Estimates for ideal, clean interfaces

crystal; functional; remark; work of separation [J/m²]
orthorhombic KAs(001)/cubic ScPdSb(110) interface; estimated r2SCAN+rVV10; -; 0.81
monoclinic Sr₂Ru₃O₁₀(101̄)/cubic AlP(100) interface; estimated r2SCAN+rVV10; this method failed a lab check: work of separation; 3.14
I-43d Y2C3(110) on Im-3m V(110); estimated r2SCAN+rVV10; -; 4.08
bcc Ta(100)/L12 NbRh₃(100) interface; estimated r2SCAN+rVV10; -; 5.03
Cmcm YGe3(010) on C2/m CuAl(10-1); estimated r2SCAN+rVV10; -; 2.55
rhombohedral ZnTiO₃(0001)/zinc-blende AlSb(111)A interface; estimated r2SCAN+rVV10; -; 1.41
R-3m KErS2(10-14) on P63/mmc BaNiO3(10-10); estimated r2SCAN+rVV10; -; 0.63
cubic Mo₃Si(111)/hexagonal Si₃N₄(112̄0) interface; estimated r2SCAN+rVV10; this method failed a lab check: work of separation; 2.99
Pt(001)–rock salt-structured SrO(110) interface; estimated r2SCAN+rVV10; this method failed a lab check: a work of adhesion's change between two substrates; 1.71
bcc Li(100)/hexagonal NdGa₂(101̄2) interface; estimated r2SCAN+rVV10; -; 1.77
cubic La(110)/orthorhombic FeAl₆(100) interface; estimated r2SCAN+rVV10; -; 2.61
Pnnm Pd2B(110) on Pm-3n V3Sn(111); estimated r2SCAN+rVV10; -; 3.8
Fdd2 Y3Ge5(010) on Cmcm TaB(111); estimated r2SCAN+rVV10; -; 2.68
CoAl(110)–zircon-structured YVO₄(100) interface; estimated r2SCAN+rVV10; this method failed a lab check: a work of adhesion's change between two substrates; 1
cubic SrHg(100)/orthorhombic Ir₂Si(010) interface; estimated r2SCAN+rVV10; -; 2.64
Ca(111)–rock salt-structured NbC(110) interface; estimated r2SCAN+rVV10; this method has passed no lab check, and failed one on pairs that react; 3.06
cubic ScB₁₂(111)/hexagonal WS₂(0001) interface; estimated r2SCAN+rVV10; this method failed a lab check: work of separation; 0.74
hexagonal NbN(101̄0)/monoclinic XeF₃(101̄) interface; estimated r2SCAN+rVV10; this method failed a lab check: work of separation; 1.63
cubic GaP(110)/cubic Rb₂S(111) interface; estimated r2SCAN+rVV10; -; 0.3
orthorhombic Pt₂Ge₃(100)/tetragonal Bi₂O₂Te(101) interface; estimated r2SCAN+rVV10; this method failed a lab check: work of separation; 1.22
Fm-3m YH2(110) on P4/mbm Ta3B2(110); estimated r2SCAN+rVV10; -; 2.51
tetragonal TiAl(110)/CrB-type NiB(111) interface; estimated r2SCAN+rVV10; -; 3.56
Al(111)–N-ended TaN(101̄2) (tungsten carbide type) interface; estimated r2SCAN+rVV10; this method has passed no lab check, and failed one on pairs that react; 2.53
rhombohedral MgB₉N(101̄1)/trigonal La₂O₂S(0001) interface; estimated r2SCAN+rVV10; -; 1.81
cubic YN(100)/orthorhombic OsP₂(010) interface; estimated r2SCAN+rVV10; -; 1.05
hexagonal Nb₂AlC(0001)/C15 NdMg₂(111) interface; estimated r2SCAN+rVV10; -; 3.06
tetragonal Sr₂Nb₅O₉(001)/tetragonal BaWO₄(001) interface; estimated r2SCAN+rVV10; this method failed a lab check: work of separation; 1.31
cubic Nb₃Sn(100)/L12 NbIr₃(110) interface; estimated r2SCAN+rVV10; -; 5.54
hexagonal YCu₅(112̄1)/hexagonal CaAgAs(101̄0) interface; estimated r2SCAN+rVV10; this method failed a lab check: work of separation; 2.22
cubic Co₂MnSi(211)/cubic YZn(100) interface; estimated r2SCAN+rVV10; -; 3.3
C2/m Ni3Sn4(20-1) on Pnma Ir2Si(001); estimated r2SCAN+rVV10; -; 3.07
P63/mmc Ti3SiC2(0001) on P63/mmc Zr2InN(0001); estimated r2SCAN+rVV10; -; 4.48